- BaGa6Ge3S8 (space group C2/c): ML-DFT-r2SCAN effective mass (holes) 0.7 m₀
- Tl2Pt(IO3)6 (space group R-3): ML-DFT-r2SCAN effective mass (holes) 7 m₀